Machine-learning estimates, not calculations

When a complex of Hf substituting for La and K substituting for Al in rhombohedral lanthanum aluminium oxide is calculated with estimated HSE06, the E_bind (positive if bound) for Fermi energy at the valence band edge is 0.53 eV.
We ran ML-HSE06 on a complex of Ag substituting for Ga and a Ga-on-As antisite defect in cubic gallium monoarsenide and found that its E_bind (positive if bound) for (Ag_Ga–Ga_As)⁰ from Ag_Ga⁰ + Ga_As⁰ is 1.31 eV.
We ran ML-HSE06 on a complex of Lu substituting for Sn and the O vacancy in rutile tin(IV) oxide in No. 136 and found that its E_bind (positive if bound) for (Lu_Sn–V_O)⁺ from Lu_Sn⁻ + V_O²⁺ is 1.18 eV.
We ran ML-predicted HSE06 on a complex of P substituting for F and Si substituting for Ca in alpha-calcium difluoride and found that its E_bind (positive if bound) for (P_F–Si_Ca)⁸⁺ from P_F⁶⁺ + Si_Ca²⁺ is -0.8 eV.
When a complex of B substituting for Zn and N substituting for O in InGaZnO₄ (indium gallium zinc oxide) in No. 10 (ordered alloy phase) is calculated with ML-HSE06 (remark: shallow levels aren't counted), the E(6+/5+) - E_VBM is 0.4 eV.
When a complex of C substituting for Si and F substituting for O in zircon-type hafnium(IV) silicate is calculated with estimated HSE06 (remark: shallow levels aren't counted), the E(2+/+) - E_VBM is 0.19 eV.
We ran surrogate HSE06 on a complex of As substituting for O and B substituting for Ga in monoclinic gallium sesquioxide (remark: shallow levels aren't counted) and found that its E(6+/5+) - E_VBM is 0.29 eV.
When a complex of Cd substituting for Hf and Ta substituting for Hf in HfO₂ (hafnium(IV) oxide) in No. 29 is calculated with ML-estimated HSE06 (remark: shallow levels aren't counted), the E(3−/4−) - E_VBM is 5.54 eV.
We ran ML-estimated HSE06 on a complex of Ge substituting for La and Zn substituting for La in hexagonal lanthanum sesquioxide in No. 164 (remark: shallow levels aren't counted) and found that its E_CBM - E(3+/2+) is 5.21 eV.
We ran ML-predicted HSE06 on a complex of Br substituting for Te and interstitial Cl in cubic cadmium(II) telluride and found that its E_bind (positive if bound) for (Br_Te–Clᵢ)²⁺ from Br_Te⁺ + Clᵢ⁺ is 0 eV.
We ran ML-estimated r2SCAN on Ti migration by the interstitial mechanism in C in Fd-3m (diamond-cubic, charge +2) and found that its migration barrier is 2.11 eV.
We ran ML-predicted HSE06 on a complex of Fe substituting for W and O substituting for S in tungstenite (tungsten(IV) sulfide) in No. 194 and found that its E_bind (positive if bound) for neutral defects is 0.05 eV.